- Cl3 F3 Nb2 O2 (space group P2_1/c, no. 14): ML-DFT (r2SCAN) mh* 9.1 m_0